Within ML-r²SCAN+rVV10, the neutral Fe vacancy in Fe4SbAs3O12 [C2/c, No. 15] (Fe-rich limit) is found to have a formation energy of 1.8 eV.

The (0 1 1) face of Ba2ThPd3 [Immm, No. 71] was studied in ML-r²SCAN, where its E_surf equals 0.6 J/m2.